None of the values below was calculated or measured; each is a machine-learned estimate of what the named method would yield. Some random noise has been added.

ML-DFT-HSE06 puts the binding energy (positive if they attract) (between neutral defects) for the As-C pair (As$_{\mathrm{Ge}}$–C$_{\mathrm{i}}$) in α-germanium at about 1.21 eV.
Within ML-DFT-HSE06, the binding energy of the complex for neutral defects (energy released on pairing) for the Se_Te–Si_Te complex in zinc-blende cadmium(II) telluride (#216) comes to about -0.21 eV.
ML-r2SCAN+rVV10 work of separation after relaxation for the Ag(001)/rutile-structured IrO₂(100) interface after the addition of aluminum at a dose of 4.7e14 cm^-2 (remark: this method has passed no lab check, and failed one on pairs that react): 1.9 J/m2.
In the ML-DFT-r2SCAN description of an overlayer of Re(0001) on wurtzite-structured ZnO(101̄0) with nitrogen at 11.9 atoms per nm² at the buried interface (remark: not checked against measurements), the work of separation after relaxation is 0.3 J/m2.
In this work, the pair binding energy (neutral pair from neutral constituents, energy released on pairing) for the Zr–Zr complex (Zr_i–Zr_i) in θ-alumina at the ML-DFT-HSE06 level is 0.59 eV.
Here the film-substrate work of separation (including relaxation, with the impurity remaining on the surface where it is more stable) for the Pd(001)/lithiophosphate-structured Li₃PO₄(010) interface after the addition of fluorine at 11.4 atoms per nm² (remark: this method failed a lab check: a work of adhesion's change between two substrates) is given by ML-r2SCAN+rVV10 as 0.8 J/m2.
If you need the best-site segregation energy for sulfur substituting for Si at the interface between a-Y₀.₈Sr₀.₂O₁.₄ and Si(100) (remark: an idealized interface; a learned potential made the glass), ML-DFT-r2SCAN gives -0.3 eV.
For Ti_i–Pt_Hf in HfSiO4 (I4_1/amd, tetragonal), we find the ML-DFT-HSE06 binding energy (positive if they attract) (between neutral defects) to be 8.9 eV.
The ML-DFT-r2SCAN data give the segregation energy (final minus initial energy as the dopant leaves the semiconductor interior for the best interface site) for an interstitial manganese atom at the MoNi₄/Si(111) interface (remark: an idealized interface) as -2.31 eV.
